Formula & Symmetry & System & Theory & Remark & Result \\
\hline
SrLaF5 & C2/c & - & ML-r²SCAN & - & ε_elec from r2SCAN 2.47 \\
Ca20Se16SO3 & I-4m2 & - & ML-r²SCAN & - & formation enthalpy -2.37 eV/atom \\
Ca2Pd3Zn & R-3m & neutral vacancy on the calcium sublattice (V_Ca), Ca-rich limit & ML-r²SCAN & - & formation enthalpy 2.25 eV \\
InxGa1−xP (x = 0.3125)/In0.125Al0.625Ga0.25P heterojunction, (001) orientation, at the in-plane lattice constant of GaAs & - & - & ML-HSE06 + SOC & this method failed a lab check & valence-band edge of In0.3125Ga0.6875P above that of In0.125Al0.625Ga0.25P 0.29 eV \\
Cu2GeS3 & Imm2 & - & ML-r2SCAN+rVV10 & without LO-TO splitting & maximum zone-center phonon frequency (no LO-TO splitting) 399 cm^-1 \\
CuPt3 & Pm-3m & Pt and Cu on each other's sites, charge: 0 & ML-r²SCAN & - & formation energy of a pair of neighbouring anti-site defects 0.51 eV \\
NaZrF4 & Pbcn & - & ML-r2SCAN+U and HSE06 & - & high-frequency relative permittivity 2.31 \\
Y2Te3 & Immm & - & ML-r2SCAN+rVV10 & without LO-TO splitting & maximum zone-center phonon frequency (no LO-TO splitting) 179 cm^-1 \\